Machine-learning estimates, not calculations

Compound; Method; Remark; Ideal work of separation [J/m^2]
F-43m InSb(110) on Fm-3m BaS(100); ML-r2SCAN+rVV10; -; 0.4
CuZn(110) on Al-ended Ti2AlC(0001) (211 MAX structure); ML-r2SCAN+rVV10; this method has passed no lab check, and failed one on pairs that react; 2.7
film of P4/mmm MnPt(001) on P-3m1 NiTe2(0001); ML-r2SCAN+rVV10; -; 2.1
Im-3m Fe(100) on Pnma Mg2SiO4(101); ML-r2SCAN+rVV10; this method failed a lab check: work of separation; 1.3
P63/mcm Ti5Si3(10-10) on P42/nmc ZrO2(001); ML-r2SCAN+rVV10; this method failed a lab check: work of separation; 2.7
film of Pm-3m CoGa(110) on C2/m As2Te3(100); ML-r2SCAN+rVV10; this method failed a lab check: work of separation; 0.8
film of R-3m KLaO2(10-14) on F-43m BAs(110); ML-r2SCAN+rVV10; -; 0.5
film of P6/mmm MgB2(10-11) on Fm-3m Au(100); ML-r2SCAN+rVV10; -; 2.5
P-6m2 WN(10-10) on Pbam Ru5Si3(010); ML-r2SCAN+rVV10; -; 1.9
film of I-4 Ni3P(110) on I4/mmm BaO2(110); ML-r2SCAN+rVV10; this method failed a lab check: work of separation; 0.9
Ccce AuSn4(001) on Fm-3m Co2MnSi(111); ML-r2SCAN+rVV10; -; 3.1
film of Fd-3m YPt2(110) on Pnma NiGe(101); ML-r2SCAN+rVV10; -; 3.2